Estimated by a model fitted to DFT

[ML-estimated HSE06] HfSiO4 (I41/amd), F on O's site next to P on O's site: pair binding energy (F_O(+1) + P_O(+5) → F_O–P_O(+6)) = -1.46 eV
[ML-estimated HSE06] polar orthorhombic HfO2 (Pca21), vacancy left by a missing O atom paired with Na occupying one Hf site at nearest-neighbour distance: charge-conserving binding energy for Na_Hf(-3) + v_O(+2) → Na_Hf–v_O(-1) = 2.31 eV
[ML-predicted HSE06] wurtzite GaN, P at a site normally held by N next to the Hf_Ga substitutional defect: binding energy (positive if they attract) (Hf_Ga(+1) + P_N(0) → Hf_Ga–P_N(+1)) = -0.22 eV
[estimated HSE06] silicon, Ag_Si-Au_Si complex: complex binding energy for total charge -2 = 1.45 eV
[ML-HSE06] wurtzite AlN (P63mc), nearest-neighbour pair of Zr at a site normally held by Al and one Re atom in place of a host Al atom: stabilization energy of the pair in Re_Al(-1) + Zr_Al(0) → Re_Al–Zr_Al(-1) = 1.16 eV
[estimated HSE06] HfZrO4 (Pc), complex of cadmium replacing a hafnium atom and the hafnium vacancy, an ordered alloy: fixed-charge binding energy (q = -1) = 0.94 eV
[ML-HSE06] zinc-blende GaAs (F-43m), interstitial Cu atom paired with C occupying one As site at nearest-neighbour distance: binding energy (positive if they attract) (C_As(-1) + Cu_i(+1) → C_As–Cu_i(0)) = 0.53 eV
[ML-predicted HSE06] hexagonal La2O3, Nb in place of one La atom beside I at an O site: binding energy (positive if they attract) (I_O(+1) + Nb_La(+1) → I_O–Nb_La(+2)) = 0.75 eV
[ML-estimated HSE06] low quartz (SiO2), 1NN complex of an interstitial F atom with a single Li interstitial: binding energy (positive if they attract) (Fermi level at mid-gap) = 1.49 eV
[ML-predicted HSE06] 3C-SiC, C on Si's site next to Ge on Si's site: binding energy (positive if they attract) (C_Si(0) + Ge_Si(0) → C_Si–Ge_Si(0)) = 0.02 eV
[estimated HSE06] ZB InP, complex of substitutional Sn on the In sublattice and an O interstitial: binding energy (positive if they attract) (between neutral defects) = 0.09 eV
[ML-estimated HSE06] β-Ga2O3, Cu_Ga-La_Ga pair: complex binding energy, Cu_Ga(+1) + La_Ga(0) → Cu_Ga–La_Ga(+1) = 0.5 eV